Machine-learning estimates, not calculations

alpha-Al2O3 (space group R-3c), Ba on Al's site next to interstitial Mn / estimated HSE06 / Eb (energy cost of separating the pair) for Ba_Al⁻ + Mn_i⁺ → (Ba_Al-Mn_i)⁰ 0.8 eV
quartz (silica) (space group #154), B_Si–N_i center / surrogate HSE06 (remark: shallow levels aren't counted) / (2-/-) double acceptor level above the valence band 5.56 eV
ferroelectric orthorhombic hafnium oxide, Re_Hf–Ni_i center / estimated HSE06 (remark: shallow levels aren't counted) / (2-/-) double acceptor level above the valence band 4.84 eV
SiC (space group F-43m), O migration by the interstitial mechanism, 3C, charge +2 / estimated HSE06 / migration barrier 3.68 eV
GaN (space group P63mc), Co migration by the interstitial mechanism, wurtzite, charge +3 / ML-predicted r2SCAN / migration barrier 2.14 eV
α-quartz germanium dioxide, migration of the aluminum interstitial, charge state -1 / ML-predicted HSE06 / migration barrier 1.93 eV
m-zirconia, Cd_Zr–Hf_Zr center / estimated HSE06 / Eb (energy cost of separating the pair) for Fermi level in the middle of the gap 0.05 eV
silicon-I, Al_Si–Pd_Si center / surrogate HSE06 / Eb (energy cost of separating the pair) for Fermi level in the middle of the gap 0.7 eV
rhombohedral LaAlO3 (space group R-3c), vacancy of Al next to interstitial Fe / ML-predicted HSE06 / Eb (energy cost of separating the pair) for Vac_Al³⁻ + Fe_i²⁺ → (Vac_Al-Fe_i)⁻ 2.81 eV
zinc-blende InP (space group F-43m), vacancy of In next to interstitial F / ML-estimated HSE06 / Eb (energy cost of separating the pair) for neutral pair from neutral constituents 1.53 eV
bixbyite yttrium oxide, Nb_Y–O_i center / ML-predicted HSE06 / Eb (energy cost of separating the pair) for Nb_Y⁺ + O_i²⁻ → (Nb_Y-O_i)⁻ 0.92 eV
ZB gallium arsenide, Mg_Ga–Cl_i center / ML-estimated HSE06 / Eb (energy cost of separating the pair) for neutral pair from neutral constituents 1.5 eV